Surrogate-model predictions

crystal & symmetry & system & method & remark & result \\
\hline
monoclinic Ga2O3 & - & I on O's site next to Si on O's site & estimated HSE06 & - & binding energy (positive if they attract) (between neutral defects) 1.38 eV \\
α-quartz GeO2 & - & 1NN complex of Ti occupying one Ge site with Cd occupying one Ge site & surrogate HSE06 & - & complex binding energy, Cd_Ge(+1) + Ti_Ge(+1) → Cd_Ge–Ti_Ge(+2) 0.53 eV \\
zinc-blende CdTe & - & Re on Cd's site next to Sc on Cd's site & ML-estimated HSE06 & - & binding energy (positive if they attract) (Re_Cd(+1) + Sc_Cd(+1) → Re_Cd–Sc_Cd(+2)) -0.16 eV \\
zinc-blende InP & - & Y interstitial with charge +3 & estimated r2SCAN & - & migration barrier 1.61 eV \\
rhombohedral perovskite LaAlO3 & - & In_La substitutional defect directly beside the Ga-on-Al substitution & ML-estimated HSE06 & - & complex binding energy with E_F at the conduction band's bottom 0.07 eV \\
4H-SiC & P63mc & nearest-neighbor pair of the Si vacancy and In substituting for Si & ML-estimated HSE06 & shallow levels aren't counted & 0/-1 level, VBM-referenced 1.02 eV \\
zinc-blende GeSi & F$\bar{4}$3m & defect pair of silicon-site vanadium and a silicon vacancy defect, an ordered alloy & estimated HSE06 & - & pair binding energy (positive means attraction) for vanadium$_\text{Si}$ (q = 0) + v$_\text{Si}$ (q = 0) → (vanadium$_\text{Si}$–v$_\text{Si}$) (q = 0) 0.53 eV \\
HfZrO4 & Pc & B occupying one Zr site in the first coordination shell of one F atom in place of a host O atom, an ordered alloy & ML-predicted HSE06 & shallow levels aren't counted & +2/+1 thermodynamic level (from VBM) 0.7 eV \\
wurtzite GaN & P63mc & complex of the Al-on-Ga substitution and a single Te atom replacing N at nearest-neighbour separation & ML-HSE06 & - & binding energy for E_F pinned at the conduction band's bottom 0.04 eV \\
silicon & - & Cr_i^0 & ML-estimated r2SCAN & - & activation energy for migration 1 eV \\
germanium & - & Ga on interstitial sites with charge 0 & ML-predicted r2SCAN & - & hopping barrier for long-range diffusion 0.86 eV \\
bixbyite Y2O3 & - & complex of beryllium in place of one yttrium atom and a Ga_O substitution & ML-HSE06 & - & complex binding energy for total charge -1 1.73 eV \\